Q: What does ML-r2SCAN+rVV10 with HSE06 band edges give for the boron phosphide (110)/hexagonal molybdenum ditelluride (0001) heterointerface, coincidence cell 2?
A: The valence band discontinuity ΔE_v (positive if higher in BP) is -0.56 eV.

Q: What does ML-r2SCAN+rVV10 with HSE06 band edges give for the zinc telluride (110)/gallium arsenide (110) heterointerface?
A: The valence band discontinuity ΔE_v (positive if higher in ZnTe) is -0.28 eV.

Task: estimate the ML-r2SCAN+rVV10 with HSE06 band edges result for the copper(I) chloride (110)/manganese dioxide (110) heterointerface.
Answer: valence band discontinuity ΔE_v (positive if higher in CuCl) 0.69 eV

Q: What does ML-r2SCAN+rVV10 with HSE06 band edges give for the chromium sulfide bromide (001)/LaOS(201) heterointerface?
A: The valence band discontinuity ΔE_v (positive if higher in CrSBr) is -1.36 eV.